Approximate values: calculated results with some random noise added.

Within approximate r2SCAN+rVV10 with HSE06 band edges, the barrier height for electrons going from ZnGeAs2 to Cu2SiSe3 for a film of monoclinic Cu2SiSe3(010) on tetragonal ZnGeAs2(110) comes to 0.56 eV.
With the approximate HSE06 functional, the E_bind (Fermi level in the middle of the gap, isolated defects minus complex) for a Ga-for-Zn substitution complexed with a Na-for-Zn substitution in wurtzite zinc monoxide (P6_3mc, #186) (remark: a level of Na_Zn may be missing) works out to about 0.63 eV.
The approximate PBE0 (+3/+4) transition level above the valence band for a N-for-O substitution complexed with a N-for-O substitution in indium gallium zinc oxide (InGaZnO4) (P2/m, #10, an ordered alloy) (remark: N_O–N_O(+4) can rearrange into a lower defect; N_O–N_O(+4) may not be converged; N_O–N_O(+3) may not be converged) is about 2.1 eV.
The approximate HSE06 functional places the (-2/-1) double acceptor level below the conduction band for an O vacancy complexed with an O vacancy in baddeleyite-type hafnium(IV) oxide at about 0.2 eV.
Modelling Ge on Y's site next to N on O's site in cubic Y2O3 (Ia-3) with approximate HSE06, one finds that the metastable (-2/-1) double acceptor level below the conduction band is about 1.96 eV.
The (0/+1) donor level above the valence band for an Al vacancy complexed with an O vacancy in theta-aluminum(III) oxide (C2/m, #12), according to approximate HSE06, is about 1.0 eV.
This section concerns an Al-for-Hf substitution complexed with a N-for-O substitution in m-hafnium(IV) oxide, whose E_bind (Al_Hf^{-1} + N_O^{-1} ⇌ (Al_Hf–N_O)^{-2}, isolated defects minus complex) in approximate r²SCAN is about -0.51 eV.
At the approximate HSE06 level, the (-2/0) transition level above the valence band for a Zn vacancy complexed with a Zn vacancy in zinc-blende ZnS (F-43m, #216) (remark: v_Zn–v_Zn(0) can rearrange into a lower defect; v_Zn–v_Zn can rearrange into a lower defect) is 1.07 eV.
Approximate PBE0 puts the (-2/0) transition level above the valence band for an Y-for-Hf substitution complexed with H in an interstitial position in zircon-type hafnium(IV) silicate at 5.25 eV.
Based on approximate HSE06+SOC, the barrier height for holes going from Al0.375Ga0.625As0.875P0.125 to Al0.125Ga0.875As for Al0.375Ga0.625As0.875P0.125/Al0.125Ga0.875As on GaAs(001) is estimated at -0.14 eV.
With exchange and correlation described by approximate HSE06, the metastable (+4/+5) transition level above the valence band for a C-for-O substitution complexed with a native Ga interstitial in beta-gallium sesquioxide is about 2.1 eV.
The value we adopt for the approximate r2SCAN (VASP, relaxed, k points: 4) segregation energy with respect to a bulk site of P substituting for Si in plane 3 (site 1, 4 Si neighbors) at the a-Ti0.33Si0.67/Si interface, sample 4 is -0.73 eV.
